{"formula": "Ba9Bi3Ge3Si3Sn4", "sg": "R3m", "xc": "ML-r2SCAN+rVV10", "remark": "without LO-TO splitting", "highest-frequency Γ mode without LO–TO splitting [cm-1]": 347}
{"formula": "MgSc", "sg": "Pm-3m", "xc": "ML-LDA", "predicted energy gap [eV]": 0.00}
{"formula": "(1 1 0)-oriented CaCrO4Pr surface", "sg": "Cmc21", "xc": "ML-r2SCAN+rVV10", "E_surf [J m-2]": 1.63}
{"formula": "BaCa2Ge3Ir3La4", "sg": "Amm2", "xc": "ML-r²SCAN", "plasma frequency [eV]": 1.96}